Task: estimate the ML-DFT (r2SCAN) result for IrScTe (#216).
Answer: m_h 0.281 m_e

Task: estimate the ML-r²SCAN+rVV10 result for Tc4CaBaO16 (#4).
Answer: m_h 19.9 m_e

Q: What does ML-DFT (r2SCAN) give for Cs2Cu(NO3)4 (P21/c)?
A: The m_h is 28.8 m_e.

Q: What does ML-r²SCAN+rVV10 give for Na7B5H8Cl14 (#2)?
A: The m_h is 11.0 m_e.